# Values estimated by a neural network for known or invented materials

crystal & symmetry & functional & result \\
\hline
monoclinic BaSr4O5(131) & C2/m & ML-r²SCAN & predicted E_gap at the surface 2.97 eV \\
trigonal TaSeS2 & P-3m1 & ML-r²SCAN & Young modulus 48.2 GPa \\
monoclinic NaPdF4 & P2_1/c & ML-r2SCAN+U shifted to the HSE06 gap & photon energy at which the direct absorption coefficient reaches 10 μm⁻¹ 2.97 eV \\
monoclinic Sr3Ca2UVF16 & P2_1 & ML-r2SCAN+U shifted to the HSE06 gap & ideal solar cell efficiency η (thickness L = 0.5 μm, direct absorption) 1.7 % \\